Surrogate-model predictions

{"formula": "fcc Cu(100)/sulvanite-type Cu3VSe4(100) stack", "xc": "surrogate r2SCAN+rVV10", "remark": "this method failed a lab check: work of separation", "interface separation energy [J/m^2]": 1.13}